Every entry in this file is a machine-learned estimate of what the listed functional would return, not a calculated or measured result. Some random noise has been added.

We report the ML-hybrid DFT (HSE06) binding energy of the complex (neutral defects, energy cost of separating the pair) for an O atom occupying a Te lattice site paired with a Ba atom occupying a Cd lattice site in cubic CdTe as 1.3 eV.
For the association energy (energy released on pairing, with all species neutral) for a single scandium adatom paired with the tin-on-W substitution at nearest-neighbour distance in 1L WSe2, the ML-hybrid DFT (HSE06) value is 2.80 eV.
Question: For an interface holding 1.1e15 boron atoms per square centimetre between In (101) and VSi-terminated V3Si (001) (remark: this method has passed no lab check, and failed one on pairs that react), what is the work of separation (relaxed separated slabs minus the joined interface, per unit area, with the impurity on its preferred side) in ML-r²SCAN+rVV10? Answer: 1.60 J/m2.
Checked the ML-hybrid DFT (HSE06) sequential binding energy (energy with which the preformed neutral cluster holds one further neutral interstitial) for the defect in α-germanium made by adding one copper atom in an interstitial position to the vacancy-centred Si4V cluster and got 3.8 eV.
Note on a pair of adjacent defects in 1L WSe2 comprising an adsorbed sulfur atom and an extra carbon atom on the monolayer: complex binding energy (sum of the two neutral formation energies minus that of the neutral pair) with ML-hybrid DFT (HSE06) is 1.4 eV.
Our ML-hybrid DFT (HSE06) estimate of the E_b for neutral defects (> 0 is attractive) for the C-Zn pair (C_Si–Znᵢ) in zinc-blende GeSi (alloy in an ordered configuration) is 0.83 eV.
Note that the ML-hybrid DFT (HSE06) binding energy (positive if they attract) (between neutral defects) for Hf on Si's site next to interstitial O in diamond cubic Si (Fd-3m) is about 1.5 eV.
The bulk-to-interface segregation energy for one palladium atom in an interstitial position at the plane of contact between LuSi and SiGe (100) (remark: an idealized interface), according to ML-DFT (r2SCAN), is about -0.96 eV.
Modelling the complex formed by sodium at an interstitial site and a substitutional gold impurity at the indium site (Na_{i}–Au_{In}) in bixbyite In2O3 with ML-hybrid DFT (HSE06), one finds that the binding energy (positive if they attract) (between neutral defects) is 1.7 eV.
We consider the Li_i defect at the junction of La2Ni3 and Si (110) (remark: an idealized interface), for which the ML-DFT (r2SCAN) dopant segregation energy (best interface site relative to the semiconductor interior, negative if the interface is preferred) is -0.5 eV.
Entry for Cr on Si's site next to Se on Si's site in diamond cubic Si (Fd-3m): ML-hybrid DFT (HSE06) binding energy Eb for neutral pair from neutral constituents (energy cost of separating the pair) = 2.2 eV.
For the work of separation after relaxation of an interface holding 5.3 atoms of phosphorus per square nanometre between Bi (0001) and NiSi (111) (remark: this method has passed no lab check, and failed one on pairs that react), ML-r²SCAN+rVV10 yields 0.62 J/m2.
The short answer is that the ML-hybrid DFT (HSE06) pair binding energy (neutral charge states, negative if unbound) for a complex of the vanadium-on-W substitution and substitutional iron on the W site at nearest-neighbour separation in 1L WS2 is 0.53 eV.
What does ML-DFT (r2SCAN) give for the segregation energy (negative when the best interface site is more stable than a site inside the semiconductor) of an interstitial scandium atom at an interface site in the CoSi2/SiGe (110) stack (remark: an idealized interface)? about -2.91 eV.
The relaxed separation work obtained with ML-r²SCAN+rVV10 for Re (0001) bonded to YVO4 (100) with carbon impurities at 5.6e14 cm⁻² in between (remark: this method failed a lab check: a work of adhesion's change between two substrates) is 0.87 J/m2.
